According to ML-r²SCAN, RhNiCo4 in Pna2_1, #33 has a bare plasma frequency ωpl of 5.28 eV.
According to ML-rev-vdW-DF2, ZnAl2Rb4Ge2Se10 in I-42m, #121 has a ΔEf of -0.88 eV per atom.
According to ML-r²SCAN+rVV10, C9H17B10NO in Pc, #7 has a mh* of 9.9 m_e.
According to ML-r²SCAN, the Au6Ni3MnY6 (10-11) surface in R-3, #148 has a workfunction of 3.35 eV.